crystal; space group; theory; remark; magnetisation μ0M [T]
Lu15Si16Ni17; F-43m; ML-r2SCAN; -; 0.021
Ca6Zn9Cu22Ni3; P4/mmm, No. 123; ML-r2SCAN; -; 0.022
Mg3CoFeTe5; P1, No. 1; ML-r2SCAN; -; 0.002
terbium chromate(V); I4_1/amd, No. 141; ML-r2SCAN; 4f moments left out; 0.119